# Properties predicted by machine learning for known or invented materials (not first-principles results)

With ML-r2SCAN, we obtain for the (010) surface of Li2CdSiO4 (space group Pmn21) an E_vac − E_VBM of 6.19 eV.
With ML-r2SCAN, we obtain for the (10-10) surface of BaCdNF (space group P6_3mc, No. 186) an E_vac − E_VBM of 2.91 eV.
With ML-r2SCAN+U, we obtain for the (201) surface of ZnZrGeO4 (space group Pnma, No. 62) an E_vac − E_VBM of 5.62 eV.
Calculations on the (110) surface of HgTaO3 (space group I4122) with ML-r2SCAN yield an E_vac − E_VBM of 6.80 eV.
Calculations on the (100) surface of LaYMgO4 (space group P2_12_12_1, No. 19) with ML-r2SCAN yield an E_vac − E_VBM of 4.94 eV.
Calculations on the (110) surface of MgSiO3 (space group C2/c) with ML-r2SCAN yield an E_vac − E_VBM of 7.36 eV.
With ML-r2SCAN, we obtain for the (310) surface of NaNbO3 (space group Cmc21) an E_vac − E_VBM of 6.48 eV.
Calculations on the (118) surface of Ce2SbON (space group I-4m2, No. 119) with ML-r2SCAN yield an E_vac − E_VBM of 3.59 eV.
With ML-r2SCAN, we obtain for the (011) surface of YSbSe3 (space group Pnma, No. 62) an E_vac − E_VBM of 5.51 eV.
With ML-r2SCAN+D4, we obtain for the (001) surface of KAu3GeS4 (space group C2/c, No. 15) an E_vac − E_VBM of 5.11 eV.
With ML-r2SCAN+D4, we obtain for the (100) surface of Ge2TeS5 (space group Cmcm, No. 63) an E_vac − E_VBM of 5.62 eV.
Calculations on the (001) surface of MgPa2O6 (space group C2/m, No. 12) with ML-r2SCAN+rVV10 yield an E_vac − E_VBM of 6.53 eV.
With ML-r2SCAN+rVV10, we obtain for the (001) surface of RbCd4As3 (space group P4/mmm) an E_vac − E_VBM of 2.22 eV.
Calculations on the (010) surface of SrCdTa4O12 (space group Cmmm) with ML-r2SCAN yield an E_vac − E_VBM of 6.82 eV.
Calculations on the (113) surface of Mg2SeS (space group P-4m2, No. 115) with ML-r2SCAN yield an E_vac − E_VBM of 6.38 eV.
Calculations on the (01-12) surface of GaHfN2 (space group P-3m1) with ML-LDA yield an E_vac − E_VBM of 4.00 eV.
Calculations on the (101) surface of AuCrSe4 (space group P2/m, No. 10) with ML-r2SCAN yield an E_vac − E_VBM of 5.47 eV.
Calculations on the (100) surface of Ca3Al2O6 (space group P2_1/c, No. 14) with ML-r2SCAN yield an E_vac − E_VBM of 5.06 eV.
Calculations on the (111) surface of LiCa2Cl5 (space group P-1, No. 2) with ML-r2SCAN+rVV10 yield an E_vac − E_VBM of 7.62 eV.
With ML-r2SCAN, we obtain for the (01-12) surface of BaLaNbO5 (space group R-3, No. 148) an E_vac − E_VBM of 4.92 eV.
Calculations on the (100) surface of LiSeS (space group C2, No. 5) with ML-r2SCAN+rVV10 yield an E_vac − E_VBM of 5.27 eV.
With ML-r2SCAN+D4, we obtain for the (01-11) surface of V2CrO8 (space group P-3m1, No. 164) an E_vac − E_VBM of 8.58 eV.
Calculations on the (001) surface of TbTaO4 (space group P-1, No. 2) with ML-r2SCAN (remark: 4f levels left out) yield an E_vac − E_VBM of 7.14 eV.
With ML-r2SCAN, we obtain for the (031) surface of K2Ag2HfTe4 (space group C222, No. 21) an E_vac − E_VBM of 4.53 eV.
Calculations on the (001) surface of Fr4SrZnTe4 (space group C2, No. 5) with ML-r2SCAN+rVV10 yield an E_vac − E_VBM of 3.35 eV.
Calculations on the (011) surface of SrSm2O4 (space group Pnma) with ML-r2SCAN (remark: 4f levels left out) yield an E_vac − E_VBM of 4.89 eV.
With ML-r2SCAN, we obtain for the (110) surface of MgAl2O4 (space group P4/mmm, No. 123) an E_vac − E_VBM of 6.02 eV.
With ML-r2SCAN+rVV10, we obtain for the (110) surface of CuMg2InTe4 (space group Pmn2_1, No. 31) an E_vac − E_VBM of 5.34 eV.
Calculations on the (11-20) surface of HgAlAsSe (space group R3m) with ML-r2SCAN yield an E_vac − E_VBM of 5.60 eV.
Calculations on the (010) surface of (PI6)(I2) (space group P-1, No. 2) with ML-r2SCAN+rVV10 yield an E_vac − E_VBM of 6.06 eV.
Calculations on the (0001) surface of Ba3Ca3Ga6N10 (space group R-3) with ML-r2SCAN yield an E_vac − E_VBM of 2.44 eV.
Calculations on the (001) surface of Cs2SiTe2S (space group C2/m, No. 12) with ML-r2SCAN+rVV10 yield an E_vac − E_VBM of 4.36 eV.